Estimates for ideal, clean interfaces

Pm-3n Mo3Ge(100) on I4/mmm Ca4Bi2O(001)
functional: surrogate r2SCAN+rVV10
remark: this method failed a lab check: work of separation
work of separation W<sub>sep</sub>: 1.71 J/m2

TiAl<sub>3</sub>(101) [I4/mmm] with a Cu(111) [Fm-3m] overlayer
functional: surrogate r2SCAN+rVV10
work of separation W<sub>sep</sub>: 3.33 J/m2

Fm-3m Li2O(111) on R-3m AgScO2(0001)
functional: surrogate r2SCAN+rVV10
work of separation W<sub>sep</sub>: 1.16 J/m2

I4/mmm WSi2(101) on Pm-3m PrHg(111)
functional: surrogate r2SCAN+rVV10
work of separation W<sub>sep</sub>: 2.49 J/m2